Approximate values from a learned model for possibly hypothetical materials

Calculations on monoclinic YThAsO2 (C2/m) with ML-HSE06, on the structure from r²SCAN+U yield an electronic contribution to the relative permittivity at the HSE06 level of 7.29.
With ML-r²SCAN, we obtain for the (10-12) surface of Cu3Al (P63/mmc) a work function Φ of 4.61 eV.
With ML-r²SCAN+rVV10 with HSE06 band edges, we obtain for Cmc21 Rb2Se3(110) on P42/mnm SnO2(100), fit 2 a valence band offset Ev(Rb2Se3) − Ev(SnO2) of 2.61 eV.
Calculations on monoclinic Na3Ga(PO4)2 (C2/m) with ML-r²SCAN yield a high-frequency relative permittivity of 2.65.
With ML-r²SCAN, we obtain for PbMgCr2O8 (P-3m1) an optical dielectric constant calculated with r2SCAN of 3.96.
With ML-r²SCAN+rVV10, we obtain for Ta2AgSe4 in bilayer form (remark: this method failed a lab check) a W_sep of 0.400 J/m^2.
Calculations on a SrZrO3/K0.5Ag0.5Ta0.5Nb0.5O3 heterostructure on PbHfO3(001) with an ML model of a dielectric-dependent hybrid + SOC (remark: this method failed a lab check) yield a conduction band offset Ec(K0.5Ag0.5Ta0.5Nb0.5O3) − Ec(SrZrO3) of -2.15 eV.
With ML-r²SCAN, we obtain for glassy Fe0.74B0.06P0.2 (remark: a learned potential made the glass) a material density of 7.02 g/cm^3.
With ML-r²SCAN+rVV10, we obtain for hexagonal Ba3Si3As4P2 (P-62m) (at 300 K) a lattice thermal conductivity without isotope scattering of 1.47 W m⁻¹ K⁻¹.
Calculations on the orthorhombic La2Ga2Ge (131) surface (Cmcm) with ML-RPBE yield an energy of hydrogen adsorption with the revised Perdew–Burke–Ernzerhof (RPBE) functional of -0.39 eV.
With ML-r²SCAN with hybrid band edges, we obtain for amorphous Pr0.8Be0.2O0.85N0.37 on monolayer WS2 (remark: a learned potential made the glass; this method failed a lab check; 4f levels left out) a ΔEc (Pr0.8Be0.2O0.85N0.37 minus WS2) of 2.22 eV.
Calculations on NbC in contact with β-Ga2O3(100) with ML-r²SCAN yield an interface energy of 0.56 J/m^2.
With ML-r²SCAN+U, we obtain for a single Np ↔ Bi site swap in trigonal SrBiNpO6 (P-31c) (charge: 0) an energy cost of swapping two nearby atoms of 1.12 eV.
Calculations on trigonal LiZnVF6 (P-31c) with ML-HSE06 yield a predicted energy gap of 3.66 eV.
With ML-r²SCAN+rVV10 with HSE06 band edges, we obtain for Pnma Sb2S3(100) on Pm-3m PbTiO3(110) a valence band offset Ev(Sb2S3) − Ev(PbTiO3) of 0.69 eV.
Calculations on Sn0.18Ge0.14Sb0.42S0.26 glass with ML-r²SCAN+rVV10 (remark: a learned potential made the glass) yield a material density of 5.37 g/cm^3.
With ML-r²SCAN+rVV10 with HSE06 band edges, we obtain for the point defect Pt_i in rhombohedral AgBiP2Se6 (R-3) (in the growth that favours it most) (remark: further charges may be stable) an energy of defect formation with the Fermi level at the gap centre of 1.66 eV.
Calculations on Si0.47Y0.26Ta0.27O2.005 glass with ML-HSE06 (remark: a learned potential made the glass) yield a predicted electronic band gap taking tail states into account of 5.19 eV.
With ML-r²SCAN+rVV10, we obtain for 1L-GaSe contacted by graphite a work per unit area to rigidly separate the interface of 0.28 J/m^2.
Calculations on Al0.51Y0.49O1.5 glass with ML-r²SCAN with HSE06's shift (remark: a learned potential made the glass; this method failed a lab check) yield a predicted Tauc band gap of 5.66 eV.
With ML-optB86b-vdW, we obtain for trigonal SiGePt4Se8 (P3m1) a formation enthalpy of -0.34 eV atom⁻¹.
With ML-r²SCAN, we obtain for the La3Pd–Al2O3 interface (remark: a learned potential made the glass) an unrelaxed Wad of 3.14 J/m^2.
With ML-BEEF-vdW, on RPBE's structures, we obtain for the tetragonal EuTh3Co8Si8 (100) surface (I4/mmm) a BEEF-vdW nitrogen adsorption energy E_ads of -1.69 eV.
With ML-r²SCAN+U, we obtain for monoclinic Ca4GaFe5IrO16 (P2_1) a conduction-band effective mass of 4.3 m_0.
Calculations on Pt4NiGa2 (R-3m) with ML-HSE06 yield a predicted energy gap of 0.00 eV.
With ML-r²SCAN, we obtain for orthorhombic CsUTeO6 (Imma) a bulk modulus of 115 GPa.
With ML-r²SCAN, we obtain for tetragonal NaAcOSe (P4/nmm) (remark: without LO-TO splitting) a maximum zone-center phonon frequency (no LO-TO splitting) of 414 1/cm.
Calculations on the point defect Ra_i in cubic ZnRa3F8 (Pm-3m) (in the growth that favours it most) with ML-r²SCAN with HSE06 band edges (remark: further charges may be stable) yield an energy of defect formation with the Fermi level at the gap centre of 2.52 eV.
Calculations on a neutral O vacancy in Y4In2Mo3O18 (P21/m) (O-rich) with ML-r²SCAN yield an E_form of 3.58 eV.
Calculations on monoclinic BiScGeO5 (C2/c) with ML-HSE06 yield a high-frequency relative permittivity of 4.38.
Calculations on KMg3P3O8F6 (C2/c) with ML-r²SCAN yield a conduction-band effective mass of 0.55 m_0.
Calculations on the YHf–HfO2 interface with ML-r²SCAN (remark: a learned potential made the glass) yield an unrelaxed Wad of 3.63 J/m^2.